{"formula": "Fe2CaO12", "sg": "P1, triclinic", "xc": "ML-r²SCAN", "mean electron mass [m_e]": 12.1}
{"formula": "Nb5Si3 in contact with ZnSe(001)", "xc": "ML-r²SCAN with HSE06 band edges", "remark": "this method failed a lab check", "electron barrier [eV]": 1.11}
{"formula": "CdGa4P4S", "sg": "R3m", "case": "(11-20) surface, from the bulk band edges", "xc": "ML-HSE06", "ionization energy [eV]": 5.76}
{"formula": "Y2AuSe", "sg": "R-3m", "xc": "ML-r²SCAN", "energy of formation [eV/atom]": -1.44}
{"formula": "PtCoO2(0001)/Si(111) interface", "xc": "ML-r²SCAN+rVV10 with HSE06 band edges", "remark": "this method failed a lab check", "electron barrier [eV]": 0.52}
{"formula": "Ti3Mo2Pt", "sg": "Cmmm", "xc": "ML-r²SCAN", "shear modulus [GPa]": 65}
{"formula": "MgTiO3(10−14) covered by In(101)", "xc": "ML-r²SCAN+rVV10 with HSE06 band edges", "electron barrier [eV]": 0.90}
{"formula": "SiAlBOxNy glass (Si:Al:B = 47:37:16, O:N = 78:22)", "xc": "ML-r²SCAN+rVV10", "remark": "a learned potential made the glass", "density [g/cm³]": 2.61}
{"formula": "InScZnSe4", "sg": "I4/mcm, tetragonal", "case": "nitrogen-for-selenium substitution (N_Se), in the growth limit that most favours this defect", "xc": "ML-r²SCAN+rVV10 with HSE06 band edges", "remark": "further charges may be stable", "formation energy with Fermi level in mid gap [eV]": 2.51}
{"formula": "Al7Au3(100) surface", "sg": "Im-3m, cubic", "xc": "ML-r²SCAN", "surface energy [J/m2]": 1.16}
{"formula": "Ba3Ca2Si2N6", "sg": "C2/c", "case": "Ba on Ca's site", "xc": "ML-r²SCAN with HSE06 band edges", "remark": "further charges may be stable", "transition level above valence band (0/-1) [eV]": 2.58}
{"formula": "Cu2CdSiSe4", "sg": "P21/m", "case": "(001) surface", "xc": "ML-r²SCAN+rVV10", "ionization energy [eV]": 5.08}